Surrogate-model predictions

We ran estimated r2SCAN+rVV10 on Fd-3m LiGa(111) on C2/m Pt3Si(11-1) and found that its work of separation is 2.4 J/m^2.
We ran estimated r2SCAN+rVV10 on NbAs(103) [I4₁md] covered by Fe(100) [Im3̄m] and found that its work of separation is 3.26 J/m^2.
When InSb(110) [F4̄3m] covered by ZrN(100) [Fm3̄m] is calculated with estimated r2SCAN+rVV10 (remark: this method failed a lab check: work of separation), the work of separation is 1.06 J/m^2.
We ran estimated r2SCAN+rVV10 on Bi₂O₂Se(103) [I4/mmm] covered by V₂AlC(0001) [P6₃/mmc] (remark: this method failed a lab check: work of separation) and found that its work of separation is 3.4 J/m^2.
When Fm-3m ZrN(100) on Fddd RuGa2(001) is calculated with estimated r2SCAN+rVV10 (remark: this method failed a lab check: work of separation), the work of separation is 2.24 J/m^2.
When PdAs₂(110) [Pa3̄] covered by CoSi(110) [P2₁3] is calculated with estimated r2SCAN+rVV10, the work of separation is 2.3 J/m^2.
We ran estimated r2SCAN+rVV10 on Ni(111) on BN(110) (zinc blende structure) (remark: this method failed its lab check) and found that its work of separation is 2.12 J/m^2.
When I-42d CuAlSe2(110) on Cmc21 ZrGeTe4(010) is calculated with estimated r2SCAN+rVV10, the work of separation is 0.34 J/m^2.
When Rb₂ZnCl₄(010) [Pnma] covered by Ni₃P(100) [I4̄] is calculated with estimated r2SCAN+rVV10 (remark: this method failed a lab check: work of separation), the work of separation is 0.55 J/m^2.
We ran estimated r2SCAN+rVV10 on GeO₂(101) [P4₂/mnm] covered by CoSn₂(110) [I4/mcm] (remark: this method failed a lab check: work of separation) and found that its work of separation is 1.07 J/m^2.
When I-42d CuInS2(110) on Fm-3m Rb2Se(110) is calculated with estimated r2SCAN+rVV10, the work of separation is 0.8 J/m^2.
We ran estimated r2SCAN+rVV10 on P-31c Ti3O(0001) on R3m RbIO3(11-20) (remark: this method failed a lab check: work of separation) and found that its work of separation is 7.06 J/m^2.
We ran estimated r2SCAN+rVV10 on Pmmn CuTe(001) on R-3m KLaTe2(0001) (remark: this method failed a lab check: work of separation) and found that its work of separation is 0.25 J/m^2.
When MoO₃(100) [Pnma] covered by Au(111) [Fm3̄m] is calculated with estimated r2SCAN+rVV10 (remark: this method failed a lab check: work of separation), the work of separation is 0.35 J/m^2.
When MgAg(100) [Pm3̄m] covered by Nd(0001) [P6₃/mmc] is calculated with estimated r2SCAN+rVV10, the work of separation is 2.11 J/m^2.
When CuAl₂(211) [I4/mcm] covered by LuMg(100) [Pm3̄m] is calculated with estimated r2SCAN+rVV10, the work of separation is 3 J/m^2.
When CuInS₂(110) [I4̄2d] covered by InSb(110) [F4̄3m] is calculated with estimated r2SCAN+rVV10, the work of separation is 0.55 J/m^2.
We ran estimated r2SCAN+rVV10 on Fd-3m HfMo2(100) on I4/mmm Sr2ZnN2(001) (remark: this method failed a lab check: work of separation) and found that its work of separation is 3.03 J/m^2.
We ran estimated r2SCAN+rVV10 on RbLaO₂(0001) [R3̄m] covered by TiRu(110) [Pm3̄m] (remark: this method failed a lab check: work of separation) and found that its work of separation is 0.51 J/m^2.
We ran estimated r2SCAN+rVV10 on SmSF(001) [P4/nmm] covered by KPrS₂(101̄4) [R3̄m] and found that its work of separation is 0.58 J/m^2.
When YSi₂(101̄1) [P6/mmm] covered by Ni₅Ge₃(110) [C2] is calculated with estimated r2SCAN+rVV10, the work of separation is 2.58 J/m^2.
We ran estimated r2SCAN+rVV10 on Ti₂GaC(0001) [P6₃/mmc] covered by Nb₅N₆(0001) [P6₃/mcm] and found that its work of separation is 2.22 J/m^2.
When SnNb₂O₆(100) [C2/c] covered by TaN(112̄0) [P6̄m2] is calculated with estimated r2SCAN+rVV10 (remark: this method failed a lab check: work of separation), the work of separation is 2.37 J/m^2.
When LiF(100) [Fm3̄m] covered by YSF(101̄0) [P6₃/mmc] is calculated with estimated r2SCAN+rVV10, the work of separation is 0.23 J/m^2.
When InTaO₄(010) [P2/c] covered by SrPd₅(112̄1) [P6/mmm] is calculated with estimated r2SCAN+rVV10 (remark: this method failed a lab check: work of separation), the work of separation is 1.5 J/m^2.
When Pm-3m LaMg(110) on Fm-3m Cu(100) is calculated with estimated r2SCAN+rVV10, the work of separation is 2.5 J/m^2.
We ran estimated r2SCAN+rVV10 on TlF(100) [Pbcm] covered by Ca₃BN₃(110) [P4/mmm] and found that its work of separation is 0.41 J/m^2.
We ran estimated r2SCAN+rVV10 on NbPd₃(112) [I4/mmm] covered by Mg(0001) [P6₃/mmc] and found that its work of separation is 2.72 J/m^2.
When ErAs(100) [Fm3̄m] covered by V₃B₂(110) [P4/mbm] is calculated with estimated r2SCAN+rVV10, the work of separation is 2.73 J/m^2.
We ran estimated r2SCAN+rVV10 on ScRh₃(100) [Pm3̄m] covered by CrB₄(100) [Pnnm] and found that its work of separation is 6.07 J/m^2.
When P4/mmm TaRu(110) on R-3m RbPrSe2(0001) is calculated with estimated r2SCAN+rVV10 (remark: this method failed a lab check: work of separation), the work of separation is 0.43 J/m^2.
We ran estimated r2SCAN+rVV10 on Pt(001)/OsO₂(101) (rutile type) (remark: this method has passed no lab check, and failed one on pairs that react) and found that its work of separation is 2.42 J/m^2.